Approximate values from a learned model for known or invented materials (not calculations):

[ML-r2SCAN] amorphous Zn76Al15In9 oxide (remark: a learned potential made the glass): static relative permittivity εr = 11.9
[ML-r2SCAN] orthorhombic NaH2AsO3 (Pna2_1, orthorhombic), at 300 K: isotope-pure lattice thermal conductivity (LTC) = 1.41 W/m-K